| Formula | Space group | Method | Result |
|---|---|---|---|
| SrMnO2 | R-3m | ML-DFT (r2SCAN) | mean linear CTE at 300 K 15 ppm/K |
| intermetallic NpGa4 | R-3m, rhombohedral | ML-r2SCAN, quasi-harmonic to first order | r2SCAN-calculated average linear thermal expansivity at T = 300 K 16 ppm/K |
| intermetallic NiFe3 | Cmmm, orthorhombic | ML-DFT (r2SCAN) | mean linear CTE at 300 K 11 ppm/K |
| Sr4SbPO | I4mm, tetragonal | ML-r2SCAN, quasi-harmonic to first order | r2SCAN-calculated average linear thermal expansivity at T = 300 K 15 ppm/K |
| Cs4HgPdPt2F12 | R-3, rhombohedral | ML-r2SCAN, quasi-harmonic to first order | r2SCAN-calculated average linear thermal expansivity at T = 300 K 22 ppm/K |
| Ca29Sc4Ge6N20 | Cmmm, orthorhombic | ML-r2SCAN, quasi-harmonic to first order | r2SCAN-calculated average linear thermal expansivity at T = 300 K 11 ppm/K |
| ordered Sn0.125Ge0.875 | P-43m, cubic | ML-DFT (r2SCAN) | mean linear CTE at 300 K 7 ppm/K |
| Ti3Ru3O14 (titanium ruthenium oxide) | I41md, tetragonal | ML-r2SCAN, quasi-harmonic to first order | r2SCAN-calculated average linear thermal expansivity at T = 300 K 5 ppm/K |